Learned estimates of DFT results for known or invented materials.

ML-r²SCAN+rVV10 gives Ge20H15BrO3Se in P21 a splitting between the lowest and second-lowest conduction bands of 0.02 eV.